Task: estimate the ML-r²SCAN result for the cerium vanadium silicide CeVSi2 (Pnma).
Answer: maximum local spin magnetic moment μ_spin within a sphere 1.07 μ_B

Q: What does ML-r²SCAN give for the silver uranium oxide Ag6UO6 (R-3m)?
A: The highest longitudinal-optic mode frequency at the Brillouin zone centre is 684 cm^-1.